Estimates for ideal, clean interfaces

Compound & Functional & Work of separation [J/m²] \\
\hline
tetragonal TlInSe₂(100)/rhombohedral RbLuSe₂(0001) interface & ML-predicted r²SCAN+rVV10 & 0.28 \\
hexagonal Ti(101̄0)/cementite-type Cr₃C(011) interface & ML-predicted r²SCAN+rVV10 & 5.18 \\
TiSi₂(010) (Cmcm)/cubic YIr₂(100) interface & ML-predicted r²SCAN+rVV10 & 4.06 \\
Fm-3m Co(100) on I4/mcm CuAl2(110) & ML-predicted r²SCAN+rVV10 & 4 \\
hexagonal Ta₃AlC₂(0001)/MAX-phase Ti₂AlN(0001) interface & ML-predicted r²SCAN+rVV10 & 6.26 \\
tetragonal WSi₂(001)/cubic LaNi₂(100) interface & ML-predicted r²SCAN+rVV10 & 3.68 \\
cubic TiW(100) [bcc (100)]/L21 Co₂FeAl(100) interface & ML-predicted r²SCAN+rVV10 & 4.66 \\
hexagonal Cd(0001)/orthorhombic NiSi(001) interface & ML-predicted r²SCAN+rVV10 & 1.55 \\